Predictions of a model fitted to DFT for materials that may not exist (not calculations):

- Y6Ge2BiSe3 (P-3m1): ML-r2SCAN Im ε_inter at ħω = 1.5 eV 12.0
- Mn3Ta2Ti (P4/mmm): ML-r2SCAN (remark: probably metallic, and in good metals electrons carry most of the heat) minimal lattice thermal conductivity (k_min) 1.09 W/m·K
- InMo4C2S (P-6m2): ML-r2SCAN ωp,min 2.36 eV
- AlNi2Hf2 (Immm): ML-r2SCAN Im ε_inter at ħω = 0.75 eV 49.3
- La4O4S3 (Amm2): ML-DD-r²SCANH with spin-orbit coupling lowest direct band-to-band transition energy minus band gap in DD-r2SCANH 0.018 eV
- Zr4AuS8 (F-43m): ML-r2SCAN volume-specific absorption cross-section σ_abs/V of a small sphere in H₂O (700–1350 nm) 2.80 μm²/μm³
- RbAgMgS2 (Cmme): ML-r²SCAN+rVV10 shifted to the HSE06 gap lowest photon energy with direct absorption coefficient α_dir ≥ 1 μm⁻¹ 3.60 eV
- Ru3AgGa2Ti3 (P-62m): ML-r2SCAN Im ε_inter at ħω = 2 eV 31.2
- Mg3Ti2O7 (Cmc21): ML-r2SCAN n 2.18
- Co3PdNa3O8 (C2/m): ML-r2SCAN predicted direct band gap 1.49 eV
- VNbMo6 (Cmmm): ML-r2SCAN (remark: probably metallic, and in good metals electrons carry most of the heat) minimal lattice thermal conductivity (k_min) 1.18 W/m·K
- SnZn2Pt4Mg (P4/mmm): ML-r2SCAN root mean square (RMS) electron velocity on the Fermi surface 10.6 ×10⁵ m/s